None of the values below was calculated or measured; each is a machine-learned estimate of what the named method would yield. Some random noise has been added.

The estimated r2SCAN functional places the work of adhesion (energy per area to part the interface into relaxed surfaces, leaving the impurity where the energy is lower) for Pt(111) on baddeleyite-type ZrO2(001) with 6.5e14 atoms/cm² of H trapped beneath the film (remark: not checked against measurements) at 0.71 J/m2.
The estimated r2SCAN prediction for the work of adhesion (energy per area to part the interface into relaxed surfaces, leaving the impurity where the energy is lower) of the Cr(110)/TaN(10-10) (tungsten carbide structure) junction incorporating 2/3 ML of B (remark: not checked against measurements) is 2.03 J/m².
According to estimated HSE06, the pair binding strength (energy by which the neutral pair lies below its separate neutral constituents) for one C atom in place of a host Si atom immediately neighbouring Y substituting for Si in SiGe (F-43m) equals 0.90 eV.
Result for B on the Ge sublattice adjacent to interstitial Pt in germanium, estimated HSE06 level, binding energy (separated minus paired, all defects neutral): 0.9 eV.
We report the estimated r2SCAN relaxed work of separation (cost per unit area of detaching the film, with the impurity on the more favourable face) for BaO-ended cubic perovskite-type BaZrO3(001) covered first with a sheet density of 1.3e15 H atoms per cm² and then with Cu(111) (remark: not checked against measurements) as about 0.9 J/m².
